Machine-learning estimates, not calculations

{"compound": "Fe3Al (110)/VB (010) interface", "method": "ML-r2SCAN+rVV10", "work of separation per unit area [J/m2]": 5.5}